Estimates, from a fitted model

# ML-estimated fundamental band gap [eV]; ML-estimated enthalpy of formation [eV per atom]; ML-estimated optical dielectric constant
In₈P₇Sb 1.05 -0.31 10
Al₀.₂₆Cd₀.₇₄Sb₀.₄₅Te₀.₅₅ 1.37 -0.37 9
AsBrCa₃O₄ 4.50 -2.7 3.3
Ag₂SiSrTe₄ 1.13 -0.58 9
InOs₄P₁₂ 0.49 -0.50 16
C₄CuMnN₄ 3.69 0.23 3.1
CaTi₁.₉Si₀.₁O₅ 3.39 -3.4 4.7
O₈SnW₃ 1.79 -2.0 6.3
NaPr2C3BrO9 5.19 -2.4 3.2
LaCsSe2 3.20 -2.0 4.8
La3MnAl0.98In0.02S7 2.36 -2.0 6.1
SnGe₃Te₃.₂Se₀.₈ 0.57 -0.24 32
Na₀.₅Ge₀.₉Si₀.₁Pb₁.₇₅S₄ 2.09 -0.61 7.2
AgIn₀.₉₁Fe₀.₀₉O₂ 2.64 -1.3 4.9
Ba0.8Sn0.2Cu2S2 1.92 -1.0 7.5
In5Ga2Sb6As 0.26 -0.17 15
BaZn(OH)₄·H₂O 4.95 -1.5 2.6
Cs₀.₆Rb₀.₄HoSe₂ 2.99 -2.0 5.1
B₃F₅O₉Sr₇ 5.61 -3.5 2.6
CsPPb0.4Sn0.6S4 2.40 -0.75 5.3
BaHf₀.₂Ti₀.₈O₃ 3.27 -3.5 5.1
C₃In₄ 0.86 0.56 11
Si0.8Ge0.2O2 (space group Cc) 7.12 -2.9 2.4
CdScTe₃ 0.74 -0.9 10